Formula, Space group, Case, Method, Remark, Result
Ag2ScZnSe4, I-4, (103) surface, ML-r²SCAN+rVV10, -, surface energy 0.43 J/m²
Zn₄MnSe₅, "I4̄, No. 82", -, ML-HSE06, -, electronic permittivity 5.94
ordered Mg₀.₂Hg₀.₈S, "I4̄m2, No. 119", H interstitial (Hᵢ), "an ML model of the study of a defect (r²SCAN+rVV10, against HSE06's band edges)", further charges may be stable, "defect's formation energy in mid-gap, under the growth that favours it 0.50 eV"
a-La₀.₇₉Y₀.₂₁O₁.₀₂N₀.₃₂, -, -, ML-r²SCAN+rVV10, a learned potential made the glass, density 5.89 g/cm³
amorphous Co81Fe9Y10, -, -, ML-r²SCAN, a learned potential made the glass; the modulus is about 15% above a fully relaxed glass's, Young's modulus 125 GPa
"trivanadium silicide (100)/strontium sulfide (100) junction, lattice match 2", -, -, ML-r²SCAN+rVV10, this method failed a lab check, work of separation 1.21 J/m²
TmAlSi, P-6m2, (11-22) surface, ML-r²SCAN, -, surface energy 1.12 J/m²
MoGaGe, "P6₁22, No. 178", -, ML-r²SCAN, -, estimated band gap 0.00 eV
Sc5Pu4Se, I4/mmm, (301) surface, ML-RPBE, -, adsorption energy of N by RPBE -2.77 eV
ordered Mg₀.₂₅Cd₀.₇₅Te, "P4̄3m, No. 215", Fe substitutional on Mg (Fe_Mg), "an ML model of the study of a defect (r²SCAN+rVV10, against HSE06's band edges, with one trapped carrier's self-interaction removed)", further charges may be stable, "defect's formation energy in mid-gap, under the growth that favours it 0.51 eV"
ordered Mg₀.₈Zn₀.₂O(010) slab, "C2/m, No. 12", -, ML-r²SCAN+rVV10, -, surface energy 1.66 J/m²
Rh(TeO4)F, P21/c, at 300 K, ML-r²SCAN, -, isotopically pure lattice thermal conductivity 14.4 W/(m K)